{"formula": "GaGd3O6", "sg": "Cmc2_1", "xc": "ML-r2SCAN shifted to the HSE06 gap", "refractive index along the c axis at 589 nm": 2.0}
{"formula": "Re2Tl3OCl10", "sg": "I4/mmm", "xc": "ML-r2SCAN+rVV10 shifted to the HSE06 gap", "refractive index along the c axis at 589 nm": 2.5}
{"formula": "Li3Sb2Br6Cl3", "sg": "P-3m1", "xc": "ML-r2SCAN+rVV10 shifted to the HSE06 gap", "refractive index along the c axis at 589 nm": 2.3}
{"formula": "Co5La9S21", "sg": "R3", "xc": "ML-r2SCAN shifted to the HSE06 gap", "refractive index along the c axis at 589 nm": 3.5}
{"formula": "AlSc7I12", "sg": "R-3", "xc": "ML-r2SCAN+rVV10 shifted to the HSE06 gap", "refractive index along the c axis at 589 nm": 2.3}
{"formula": "Ga4SnTe7", "sg": "Pmn21", "xc": "ML-r2SCAN+rVV10 shifted to the HSE06 gap", "refractive index along the c axis at 589 nm": 3.7}
{"formula": "BNbO4", "sg": "Cmmm", "xc": "ML-r2SCAN shifted to the HSE06 gap", "refractive index along the c axis at 589 nm": 2.4}
{"formula": "ZrMgSr2S5", "sg": "Cmc2_1", "xc": "ML-r2SCAN shifted to the HSE06 gap", "refractive index along the c axis at 589 nm": 2.5}